* C21H13N3O2 (P-1, triclinic): ML-r2SCAN+rVV10 mean electron effective mass 6.4 m_e
* Fd-3m La2Hf2O7(110) on Cmcm CaAg(010), fit 4: ML-r2SCAN+rVV10 (remark: this method failed a lab check) work of separation 0.92 J/m²
* 4H-SiC/amorphous LuO0.91N0.39 interface: ML-r2SCAN with hybrid band edges (remark: a learned potential made the glass; this method failed a lab check) electron barrier -0.37 eV
* PtC8H12S4 (P-1, triclinic), C vacancy: ML-r2SCAN+rVV10 with HSE06 band edges (remark: further charges may be stable) transition level above valence band (0/-1) 1.19 eV
* cubic CaF2 (111)/orthorhombic Ag2O3 (110): ML-r2SCAN+rVV10 with HSE06 band edges valence offset (film less substrate) -2.04 eV
* S in Rh at 700 K: ML-r2SCAN free energy of segregation to grain boundaries -1.55 eV
* orthorhombic CaAg (010)/cubic RuSi (110) interface: ML-r2SCAN+rVV10 (remark: this method failed a lab check) work of separation 2.31 J/m²
* copper tin nitride CuSn2N3 (Imm2, orthorhombic): ML-HSE06 estimated band gap 0.00 eV